Surrogate-model predictions

## Pd7Se2(001) on a Bi2TeO6(010) substrate
surrogate r²SCAN+rVV10 results
remark: this method failed a lab check: work of separation
work of interfacial separation: 1.2 J m-2

## Fm-3m Pt(111) on Pmn21 AgCu2PS4(010)
surrogate r²SCAN+rVV10 results
remark: this method failed a lab check: work of separation
work of interfacial separation: 1.5 J m-2